Estimated by a model fitted to DFT

With ML-predicted r²SCAN+rVV10, we obtain for the NiS(11-20)/TaNi3(001) interface a work of separation of 2.72 J/m².
With ML-predicted r²SCAN+rVV10, we obtain for the FeNi(001)/IrO2(100) interface a work of separation of 4.47 J/m².
With ML-predicted r²SCAN+rVV10, we obtain for the TlInSe2(100)/CsICl2(10-11) interface a work of separation of 0.22 J/m².
Calculations on the Cu2GeTe3(101)/GaGeTe(0001) interface with ML-predicted r²SCAN+rVV10 (remark: this method failed a lab check: work of separation) yield a work of separation of 0.32 J/m².
Calculations on the Mg4Nb2O9(0001)/Cr2O3(0001) interface with ML-predicted r²SCAN+rVV10 yield a work of separation of 2.84 J/m².
With ML-predicted r²SCAN+rVV10, we obtain for Pm-3m TlBr(110) on I-42d SiO2(110) a work of separation of 1 J/m².
With ML-predicted r²SCAN+rVV10, we obtain for the Cr5B3(112)/Pt3Ge2(001) interface a work of separation of 3.61 J/m².
With ML-predicted r²SCAN+rVV10, we obtain for P21/c Ba2Bi2O5(100) on Fm-3m Rb2TeCl6(111) a work of separation of 0.33 J/m².
With ML-predicted r²SCAN+rVV10, we obtain for the PdHg(101)/ε-GaSe(0001) interface (remark: this method failed a lab check: work of separation) a work of separation of 0.45 J/m².
With ML-predicted r²SCAN+rVV10, we obtain for Pd(111) on KBr(110) (rock salt structure) (remark: this method failed a lab check: a work of adhesion's change between two substrates) a work of separation of 0.63 J/m².
Calculations on the TaO2(100)/ilmenite-type CaSnO3(0001) interface with ML-predicted r²SCAN+rVV10 (remark: this method failed a lab check: work of separation) yield a work of separation of 0.8 J/m².
With ML-predicted r²SCAN+rVV10, we obtain for Be(0001) on a TaN(10−11) (ε-TaN structure) substrate (remark: this method has passed no lab check, and failed one on pairs that react) a work of separation of 3.15 J/m².